Crystal & Symmetry & Functional & Remark & Result \\
\hline
Ba$_3$Sc$_3$SbSi$_2$O$_{14}$ & Cc & ML-r2SCAN+U and HSE06 & - & high-frequency dielectric constant ε$_∞$ 3.33 \\
Zn$_3$Fe$_{15}$CoNi$_4$Rh$_3$ & Cmme & ML-r²SCAN & - & Drude plasma frequency 4.58 eV \\
Sr$_2$Ta$_2$Rh(103) slab & I4/mmm & ML-r²SCAN & - & E$_{surf}$ 0.79 J/m² \\
amorphous germanium-antimony-tellurium (24 at.% Ge, 33 at.% Sb and 43 at.% Te) & - & ML-r2SCAN+rVV10 & a learned potential made the glass & density (d) 5.77 g/cc \\
P-3m1 Ge2Sb2Te5(0001) on F-43m CdS(110) & - & ML-r2SCAN+rVV10 with HSE06 band edges & - & valence band step from CdS to Ge$_2$Sb$_2$Te$_5$ 1.52 eV \\
CuCdMn2Si3BN8 & Pc & ML-HSE & - & predicted bandgap 2.69 eV \\
MgS(100) on Ga(100) & - & ML-r2SCAN+rVV10 & this method failed a lab check & work of interfacial separation 0.46 J/m² \\
GaSb$_{0.125}$As$_{0.875}$/AlP$_{0.5}$As$_{0.5}$ heterojunction on a (110) AlAs$_{0.375}$P$_{0.625}$ substrate & - & ML-HSE06+SOC & this method failed a lab check & valence band step from AlAs$_{0.5}$P$_{0.5}$ to GaAs$_{0.875}$Sb$_{0.125}$ 1.19 eV \\